ML-DD-RSH-CAM gives Si on B's site in Ba3B2S6 (C2/c) (remark: further charges may be stable) a transition level above valence band (0/-1) of 2.72 eV.

ML-r2SCAN with HSE06 band edges gives Li_Mg in CsMgV3O9 (No. 62) (remark: further charges may be stable) a transition level above valence band (0/-1) of 1.28 eV.

ML-r2SCAN with HSE06 band edges gives As on O's site in Cs9Th2VO11 (P21/c) (remark: further charges may be stable) a transition level above valence band (0/-1) of 1.97 eV.

ML-r2SCAN with HSE06 band edges predicts that Mg_Al in ordered AlSb0.125As0.875 (No. 216) (remark: further charges may be stable) has a transition level above valence band (0/-1) of 0.28 eV.

ML-HSE predicts that N_O in BiVO4 (No. 141) (remark: further charges may be stable) has a transition level above valence band (0/-1) of 1.18 eV.

ML-HSE gives Li_Ca in Ba2CaP2 (No. 72) (remark: further charges may be stable) a transition level above valence band (0/-1) of 0.10 eV.

ML-HSE gives N_O in Y2O2Te (No. 139) (remark: further charges may be stable) a transition level above valence band (0/-1) of 0.00 eV.

ML-HSE predicts that F_O in Pr2(HPO3)3·H2O (No. 14) (remark: further charges may be stable; 4f levels left out) has a transition level above valence band (0/-1) of 4.48 eV.

ML-r2SCAN with HSE06 band edges predicts that V_P in Ca5In2P6 (No. 55) (remark: further charges may be stable) has a transition level above valence band (0/-1) of 0.74 eV.

ML-r2SCAN with HSE06 band edges gives V_As in BeZnSi2As4 (No. 82) (remark: further charges may be stable) a transition level above valence band (0/-1) of 0.77 eV.

ML-HSE predicts that V_O in Bi2Ce2O7 (No. 12) (remark: further charges may be stable) has a transition level above valence band (0/-1) of 2.58 eV.

ML-HSE gives Al_Si in celsian (BaAl2Si2O8) (remark: further charges may be stable) a transition level above valence band (0/-1) of 1.13 eV.

ML-HSE predicts that S_P in CaIn2P2 (No. 194) (remark: further charges may be stable) has a transition level above valence band (0/-1) of 0.97 eV.

ML-r2SCAN with HSE06 band edges predicts that Al on Hf's site in Ba7Hf(BO3)6 (R-3) (remark: further charges may be stable) has a transition level above valence band (0/-1) of 1.45 eV.

ML-r2SCAN+rVV10 with HSE06 band edges gives Te_Cd in CdTe (No. 186) (remark: further charges may be stable) a transition level above valence band (0/-1) of 1.33 eV.

ML-HSE predicts that Er on Ag's site in ErAgS2 (Pnma) (remark: further charges may be stable; 4f levels left out) has a transition level above valence band (0/-1) of 2.71 eV.

ML-r2SCAN+rVV10 with HSE06 band edges gives N on Te's site in BaTe (Fm-3m) (remark: further charges may be stable) a transition level above valence band (0/-1) of 1.39 eV.

ML-r2SCAN+rVV10 with HSE06 band edges predicts that substitutional vanadium on the Ti site in Ba3TiS5 (No. 140) (remark: further charges may be stable) has a transition level above valence band (0/-1) of 1.53 eV.

ML-HSE predicts that substitutional vanadium on the Ti site in Al4TiO8 (No. 12) (remark: further charges may be stable) has a transition level above valence band (0/-1) of 2.93 eV.

ML-r2SCAN with HSE06 band edges predicts that V_Y in LiY2CuSe4 (No. 31) (remark: further charges may be stable) has a transition level above valence band (0/-1) of 0.39 eV.

ML-r2SCAN with HSE06 band edges gives N_S in Pt2SiS3 (No. 36) (remark: further charges may be stable) a transition level above valence band (0/-1) of 0.17 eV.

ML-r2SCAN with HSE06 band edges gives V_Tl in TlPt2S3 (No. 164) (remark: further charges may be stable) a transition level above valence band (0/-1) of 0.00 eV.

ML-r2SCAN with HSE06 band edges predicts that P_In in ordered Al0.5In0.375Ga0.125P (No. 126) (remark: further charges may be stable) has a transition level above valence band (0/-1) of 1.88 eV.

ML-DD-RSH-CAM predicts that V_La in LaSc3Zn3In2Te12 (No. 166) (remark: further charges may be stable) has a transition level above valence band (0/-1) of 0.23 eV.

ML-HSE gives Li_Cd in ordered Mg0.5Cd0.5Te (No. 115) (remark: further charges may be stable) a transition level above valence band (0/-1) of 0.24 eV.

ML-r2SCAN with HSE06 band edges predicts that N_O in ordered Sr0.8Ba0.2O (No. 87) (remark: further charges may be stable) has a transition level above valence band (0/-1) of 2.50 eV.

ML-HSE gives Na_Ca in K2Ca2Si2O7 (No. 162) (remark: further charges may be stable) a transition level above valence band (0/-1) of 0.71 eV.

ML-r2SCAN with HSE06 band edges gives F vacancy in GaFeF6 (R-3) (remark: further charges may be stable) a transition level above valence band (0/-1) of 4.99 eV.

ML-r2SCAN+rVV10 with HSE06 band edges gives V_Be in ZnBeTe2 (No. 122) (remark: further charges may be stable) a transition level above valence band (0/-1) of 0.26 eV.

ML-HSE gives Bi vacancy in Bi6TeO12 (R-3) (remark: further charges may be stable) a transition level above valence band (0/-1) of 1.22 eV.

ML-r2SCAN with HSE06 band edges predicts that Mn_Ge in SrGe2O5 (No. 2) (remark: further charges may be stable) has a transition level above valence band (0/-1) of 3.19 eV.

ML-HSE predicts that Sc_Ga in ordered In0.75Ga0.25As (No. 215) (remark: further charges may be stable) has a transition level above valence band (0/-1) of 1.21 eV.